However they are worded, all statements below give machine-learned estimates of the named method's results, not calculations or measurements. Some random noise has been added.

According to ML-HSE06, the binding energy (positive if they attract) (between neutral defects) for a complex of a P dopant on an Al site and the W interstitial in AlAs (aluminum arsenide) equals 1.40 eV.
The ML-r2SCAN functional places the segregation energy per atom (most stable interface position minus a position inside the semiconductor) for an extra H atom between lattice sites at the interface that germanium(111) forms with pentaniobium trisilicide (remark: an idealized interface) at -1.9 eV.
With ML-r²SCAN+rVV10, the relaxed work of separation for the interface between palladium(111) and strontium stannate (001) (orthorhombic perovskite type) containing a sheet density of 6.5e14 B atoms per cm² (remark: this method failed a lab check: a work of adhesion's change between two substrates) is 2.73 J m⁻².
Within ML-r2SCAN, the energy of segregation (dopant at the optimal interface site minus dopant in the semiconductor) for the Zn interstitial at the interface of cobalt aluminide on silicon(100) (remark: an idealized interface) comes to -1.9 eV.
Turning to a niobium–vacancy defect pair (Nb$_\text{i}$–Vac$_\text{S}$) in zincblende ZnS, the ML-HSE06 binding energy E$_{b}$ (neutral pair from neutral constituents, energy cost of separating the pair) amounts to about 3.4 eV.
The relaxed work of separation (impurity left on the energetically preferred surface) that ML-r²SCAN+rVV10 assigns to cobalt monosilicide (110) (FeSi type) coated with gold(001), with F at 1.10 monolayer coverage at the boundary (remark: this method has passed no lab check, and failed one on pairs that react) is 0.4 J m⁻².
We consider a pair made of a cobalt interstitial and a missing oxygen atom in B4 zinc(II) oxide, for which the ML-HSE06 binding energy Eb for neutral pair from neutral constituents (positive if bound) is 1.04 eV.
We consider the Co$_\text{i}$-Al$_\text{i}$ complex in rhombohedral lanthanum aluminate, for which the ML-HSE06 binding energy (neutral pair from neutral constituents, positive = bound) is 0.74 eV.
For tantalum hemicarbide (01-11) (anti-CdI2 type) coated with yttrium(0001), with 1.0e15 O atoms per square centimetre at the boundary (remark: this method has passed no lab check, and failed one on pairs that react), ML-r²SCAN+rVV10 gives the relaxed separation work as about 1.9 J m⁻².
As for a vacancy of B next to Nb on B's site in BN (F-43m), the pairing energy (neutral defects, > 0 is attractive) with ML-HSE06 comes out at 6.4 eV.
The ML-HSE06 functional places the overall binding energy for a complex of one vacancy and two As and one C on adjoining lattice sites in diamond cubic Si (Fd-3m) (remark: all defects neutral) at 4.1 eV.
With ML-r2SCAN, the work of adhesion (energy per area to part the interface into relaxed surfaces, leaving the impurity where the energy is lower) for palladium(111) on dimolybdenum carbide (111) (ζ-Fe2N type) with 6.1 atoms/nm² of C where the two meet (remark: not checked against measurements) is about 2.3 J m⁻².
For reference, the ML-HSE06 binding energy for neutral defects (positive means attraction) for a pair made of a sulfur interstitial and a gallium-for-silicon substitution in alpha-quartz SiO2 (P3_221, No. 154) is about 2.55 eV.
The interstitial-to-cluster binding energy for interstitial Cl added to a cluster of two Te substituted next to a vacancy in elemental silicon-I (remark: all defects neutral), according to ML-HSE06, is 3.3 eV.
The ML-HSE06 value of the incremental binding energy (separate cluster and interstitial minus the combined complex, all neutral) for the O interstitial attached to a vacancy decorated with four Zn on adjacent substitutional sites in diamond cubic Si (Fd-3m) is 1.4 eV.
This section concerns Ge substituting for Si placed at the tin-on-silicon(110) interface (remark: an idealized interface), whose dopant segregation energy in ML-r2SCAN is -0.2 eV.
